Calculated results with some random noise added

| Formula | Symmetry | System | Theory | Remark | Result |
|---|---|---|---|---|---|
| θ-Al2O3 | - | V_Al-mediated In_Al diffusion, q=-3 | approximate r²SCAN | - | migration barrier (along [0 1 0]) 2.44 eV |
| garnet Al5Y3O12 | - | migration of the Be interstitial, q=+2 | approximate r²SCAN | - | migration barrier (in all three dimensions) 0.86 eV |
| ZrN | Fm-3m | Re migration by the vacancy mechanism, rock-salt, on Zr's site, paired with a vacancy of Zr | approximate r²SCAN | The lowest form has the vacancy as far from the guest as the definition allows, so they may repel, and be kept together only by the definition | migration barrier (in all three dimensions) 3.39 eV |